Estimates for ideal, clean interfaces

Pt(111) deposited on RuSi(110) / ML-r²SCAN+rVV10 (remark: this method has passed no lab check, and failed one on pairs that react) / work of interfacial separation per unit area: 4 J/m²
SiO₂(10-11) [P3₂21]/ErAuSn(110) [F-43m] / ML-r²SCAN+rVV10 / interface separation energy: 2.66 J/m²
Cu3Au(111) on BaO(110) (rock salt structure) / ML-r²SCAN+rVV10 (remark: this method failed a lab check: a work of adhesion's change between two substrates) / work of interfacial separation per unit area: 1.13 J/m²
CaF₂(111) [Fm-3m]/MgAl₂C₂(0001) [P-3m1] / ML-r²SCAN+rVV10 / interface separation energy: 0.6 J/m²
Pm-3m LaMg(110) on C2/m Sb2AsS2(20-1) / ML-r²SCAN+rVV10 (remark: this method failed a lab check: work of separation) / interface separation energy: 1.57 J/m²
ThGe(100) [Fm-3m]/BaMgF₄(010) [Cmc2₁] / ML-r²SCAN+rVV10 (remark: this method failed a lab check: work of separation) / interface separation energy: 0.79 J/m²
Zr₅Al₃C(10-10) [P6₃/mcm]/BaSrTi₂O₆(100) [I4mm] [perovskite (110)] / ML-r²SCAN+rVV10 (remark: this method failed a lab check: work of separation) / interface separation energy: 2.08 J/m²
TaB(111) [Cmcm]/NaI(100) [Fm-3m] / ML-r²SCAN+rVV10 (remark: this method failed a lab check: work of separation) / interface separation energy: 0.67 J/m²
NbAs₂(20-1) [C2/m]/MgSiAs₂(110) [I-42d] / ML-r²SCAN+rVV10 (remark: this method failed a lab check: work of separation) / interface separation energy: 1.26 J/m²
Pm-3m TbZn(100) on Pnma SrGd2O4(001) / ML-r²SCAN+rVV10 (remark: this method failed a lab check: work of separation) / interface separation energy: 1.48 J/m²
Pm-3n Nb3Au(100) on P4/nmm Ba2OTe(001) / ML-r²SCAN+rVV10 (remark: this method failed a lab check: work of separation) / interface separation energy: 1.36 J/m²
Pb₃O₄(100) [Pbam]/C(110) [Fd-3m] / ML-r²SCAN+rVV10 / interface separation energy: 2.2 J/m²
MgF₂(100) [P4₂/mnm]/Si₃N₄(11-20) [P6₃/m] / ML-r²SCAN+rVV10 / interface separation energy: 1.03 J/m²
Ru₅Si₃(010) [Pbam]/InPO₄(010) [Cmcm] / ML-r²SCAN+rVV10 (remark: this method failed a lab check: work of separation) / interface separation energy: 1.19 J/m²
NbPd₃(001) [I4/mmm]/Ir₂Si(010) [Pnma] / ML-r²SCAN+rVV10 / interface separation energy: 5.01 J/m²
LaCuO₃(11-20) [R-3c]/AlNbO₄(20-1) [C2/m] / ML-r²SCAN+rVV10 (remark: this method failed a lab check: work of separation) / interface separation energy: 0.89 J/m²